# Predictions of a model fitted to DFT for real and hypothetical materials (not calculations)

[ML-DFT-r2SCAN] Tc in Ru at 700 K: GB segregation free energy = -0.09 eV